Estimated by a model fitted to DFT

ML-estimated HSE06 run on 3C-SiC in F-43m, nearest-neighbour configuration of a single Sr atom replacing Si and the O_C substitutional defect finished: binding energy for O_C(+2) + Sr_Si(-1) → O_C–Sr_Si(+1) = 3.26 eV
estimated hybrid DFT (HSE06) run on ferroelectric orthorhombic HfO₂, Li interstitial defect paired with a vanadium interstitial defect finished: binding energy of the complex (energy cost of separating the pair) for Fermi energy at mid-gap = -0.21 eV